Surrogate-model predictions for materials that may not exist (not calculations).

## interface between Al$_3$Sc(111) and MoN-terminated MoN(11$\bar{2}$0) (δ-MoN structure)
ML-r2SCAN+rVV10 results
remark: this method failed a lab check
work of separation: 3.2 J/m²

## SrRuO$_3$(100) [Pnma]/Cu(111) [Fm$\bar{3}$m], coincidence cell 4
ML-r2SCAN+rVV10 results
remark: this method failed a lab check
work of separation: 1.9 J/m²

## silicon aluminum oxynitride glass (Al/(Si+Al) = 0.11, N/(N+O) = 0.11)
ML-r2SCAN+rVV10 results
remark: a learned potential made the glass
density: 2.4 g/cm³

## Sr$_3$LiSb [C2/m, No. 12]
ML-r2SCAN+rVV10 results
formation energy: -0.6 eV per atom

## TiAl(101) on La-ended La2SiO5(010) (X1 oxyorthosilicate structure)
ML-r2SCAN+rVV10 with HSE06 band edges results
electron barrier: 1.7 eV

## InP$_{0.9375}$As$_{0.0625}$/In$_{0.125}$Al$_{0.875}$As$_{0.9375}$Sb$_{0.0625}$ heterojunction on a (001) InP substrate
ML-HSE06 with spin–orbit coupling results
remark: this method failed a lab check
electron barrier from the first layer into the second: 0.5 eV

## Al$_{0.33}$Si$_{0.23}$Ta$_{0.23}$Sr$_{0.21}$O$_{1.74}$ glass
ML-r²SCAN results
remark: a learned potential made the glass
formation energy: -3.1 eV/atom

## Al$_5$SiGeS$_3$ [C2/m, No. 12]
ML-GGA-PBEsol results
resistivity at 300 K: 40 μΩ cm

## triclinic BiTaO$_4$, hydrogen interstitial defect
ML-HSE results
remark: further charges may be stable
transition level above valence band (+1/0): 3.5 eV

## YAl$_4$As$_2$P$_3$(110) surface [I$\bar{4}$2m, No. 121]
ML-r²SCAN results
surface energy: 0.8 J/m²

## Ta$_3$Sn/GaN(0001) Schottky contact
ML-r²SCAN results
interface energy: 0.4 J/m²

## monolayer Sb2Te3 on Mo(110)
ML-r2SCAN+rVV10 results
unrelaxed work of separation: 2.9 J/m²

## BaNa$_{12}$Fe$_2$Mo(311) surface [Fd$\bar{3}$m, No. 227]
ML-r²SCAN results
surface energy: 0.3 J/m²

## Mg3MnBeCr8F54 [P-1]
ML-HSE results
estimated band gap: 1.9 eV

## Cd$_2$Nb$_2$O$_7$ [P3, No. 143]
ML-r2SCAN+rVV10 results
mean electron effective mass: 1.2 electron masses

## Cs$_2$SiSe$_9$S$_{11}$ [Cm, No. 8]
ML-r2SCAN+rVV10 results
hole mass: 4 m_e